formula  space group  functional  remark  result
Sb4H10Cl2MnSe2  C2/c, #15  ML-r2SCAN+rVV10  -  shear modulus 7.7 GPa
amorphous Si51Ge47La2 oxide  -  ML-r2SCAN  a learned potential made the glass  static dielectric constant 4.86
ML ZrNCl contacted by Zn(0001)  -  ML-r2SCAN+rVV10 with HSE06 band edges  this method failed a lab check  electron barrier 0.20 eV
BaTiO3/NaSbO3 on LSAT(001)  -  an ML model of a dielectric-dependent hybrid+SOC  this method failed a lab check  hole barrier from the first layer into the second 1.26 eV
AgZr7O16  P1, #1  ML-r2SCAN  -  bulk modulus 193 GPa
Cu4MnSe4  C2/m, #12  ML-r2SCAN  -  plasma frequency 2.39 eV
La2TeAs2H2OsSe2  P1  ML-r2SCANh  -  estimated band gap 1.17 eV
Pb8Zn(BO3)6  R-3, #148  ML-r2SCAN  -  mean electron effective mass 1.20 m_e